Approximate values from a learned model

| Formula | Symmetry | Theory | Universal anisotropy |
|---|---|---|---|
| BiRuF6 | R-3 | ML-r2SCAN meta-GGA | 10.2 |
| InSnGe | P3m1 | ML-r2SCAN+rVV10 | 1.35 |
| LiFe2Cu2O8 | P-1 | ML-r2SCAN+U | 1.99 |
| ScPt2ZrAg2Au2 | P-4m2 | ML-r2SCAN meta-GGA | 1.36 |
| Ru4GaB6 | Cmmm | ML-r2SCAN meta-GGA | 0.44 |
| TiSiC2 | Pc | ML-r2SCAN meta-GGA | 0.223 |
| Mg2V4Zn2GaSbO18 | C2/c | ML-r2SCAN meta-GGA | 0.250 |
| MgGa2AgSn22 | Amm2 | ML-r2SCAN meta-GGA | 1.07 |
| AgCd2AlTe4 | I-42m | ML-r2SCAN+rVV10 | 0.86 |
| Ni2AlSi3 | C222_1 | ML-r2SCAN meta-GGA | 0.107 |
| K14Zn8Fe8O27 | R-3m | ML-r2SCAN+U | 0.39 |
| Ba4Sr2Al5In2Sb11 | C2/m | ML-r2SCAN+rVV10 | 0.66 |
| Sr2Zn12Ni10Rh | Pmm2 | ML-r2SCAN meta-GGA | 0.59 |
| Ti4Mn4Ga2Pt | F-43m | ML-r2SCAN meta-GGA | 0.093 |
| Ti4C3N | I4/mmm | ML-r2SCAN meta-GGA | 0.0125 |
| NiFeGe2O6 | P-1 | ML-r2SCAN+U | 0.51 |